Predictions of a model fitted to DFT (not first-principles results).

When cubic GaSb(111)A covered by hexagonal MoSe2(0001) is calculated with ML-r²SCAN+rVV10, the shortest film–substrate distance is 3.3 Å. We ran ML-r²SCAN+rVV10 on Pm-3m BaMoO3(110) on I-42d CdSnP2(110) and found that its shortest film–substrate distance is 2.1 Å. When PtB2(10-11) (P6/mmm) covered by face-centered cubic Au(110) is calculated with ML-r²SCAN+rVV10, the shortest film–substrate distance is 2.2 Å. We ran ML-r²SCAN+rVV10 on pyroxene-type BiGaO3(001) covered by face-centered cubic Pt(100) and found that its shortest film–substrate distance is 2.0 Å.